Estimates, from a fitted model

Columns: ML-estimated low-frequency dielectric constant; ML-estimated high-frequency dielectric constant
NbTiTbO6 | 28.3 4.86
Ir2Ba5Br2O9 | 11.3 4.48
TaCoBa4O8 | 19.5 4.30
RbGeNSe | 8.7 4.19
Mo3InSmSr6O15 | 19.1 4.41
Ca4CoSbO8 | 13.2 3.87
Pb0.92Mn0.08Se | 199 20.3
NaZn0.2Sn1.8O4 (Pnma) | 11.9 3.50
CoCsCl4 | 5.3 2.94
Nb2MgBa3S9 | 33.7 7.2
NiCaAs2O7 | 9.1 3.21
Ga3NdSr4O10 | 13.5 3.43
Ca2TaAlO6 | 20.3 3.90
FeZn2Cs3I4Br5 | 6.4 3.45
V4CoMnO12 | 11.6 4.93
Cs2Na3TiBiO6 | 13.0 3.44